Estimates, from a fitted model

ML-estimated a-axis lattice constant [Å]
cubic NbTm₂ (#227): 7.15
tetragonal Pt₀.₉₆Co₀.₀₄O₂ (#136): 4.341
tetragonal NdIr₁.₅₇Co₀.₄₃Si₂ (#139): 4.040
tetragonal GdCd₂O₂ (#139): 3.760
P-62m NaBiRh: 5.784
P4/mbm Er1.9Ho0.1Ni2Sn: 7.47
hexagonal NaTiI₃ (#185): 8.84
rhombohedral EuNiF₆ (#166): 6.040